Estimates for ideal, clean interfaces

interface between rhodium(001) and Hf-terminated strontium hafnate (010) | surrogate r2SCAN+rVV10 (remark: this method failed a lab check: a work of adhesion's change between two substrates) | work of separation: 1.73 J/m²
LaRh₂(111) with a tantalum disilicide (10-10) overlayer | surrogate r2SCAN+rVV10 | work of separation: 3.67 J/m²
Ir(111) on MgWO4(−111) (wolframite structure) | surrogate r2SCAN+rVV10 (remark: this method failed a lab check: a work of adhesion's change between two substrates) | work of separation: 1.08 J/m²
DyNiSb(100) with a titanium nitride (100) overlayer | surrogate r2SCAN+rVV10 (remark: this method failed a lab check: work of separation) | work of separation: 1.65 J/m²
iron trigallide (101) with a zirconium diboride (10-11) overlayer | surrogate r2SCAN+rVV10 (remark: this method failed a lab check: work of separation) | work of separation: 3.6 J/m²
RbNdS₂(10-14) with a tetragonal barium titanate (210) overlayer | surrogate r2SCAN+rVV10 | work of separation: 1.36 J/m²
I4/mcm Mo2B(211) on P63/mmc PdTe(0001) | surrogate r2SCAN+rVV10 | work of separation: 3.36 J/m²
silver tetrafluoroaurate (112) with a RbHoS₂(0001) overlayer | surrogate r2SCAN+rVV10 | work of separation: 0.79 J/m²